Learned estimates of DFT results for possibly hypothetical materials

Pd (111) deposited on Ti-terminated Ti2AlN (0001) by ML-r²SCAN+rVV10 (remark: this method failed a lab check) → ideal work of separation 5.80 J m-2
W (110) deposited on corundum-structured Ga2O3 (0001) by ML-r²SCAN+rVV10 (remark: this method failed a lab check) → ideal work of separation 1.69 J m-2